Predictions of a model fitted to DFT for known or invented materials

ML-DFT (PBEsol) run on GeNi5Sc (P4/mmm, #123), (0 0 1) facet finished: work function = 4.93 eV